Estimated by a model fitted to DFT

Task: estimate the ML-predicted HSE06 result for the Cu_i–F_O complex in monoclinic ZrO2.
Answer: Eb (F_O[0] + Cu_i[−] + e⁻ -> (F_O-Cu_i)[2−], > 0 is attractive) 0.5 eV

Task: estimate the surrogate HSE06 result for the Zr_C–N_Si complex in 4H-SiC.
Answer: Eb (Fermi energy at mid-gap, > 0 is attractive) 2.31 eV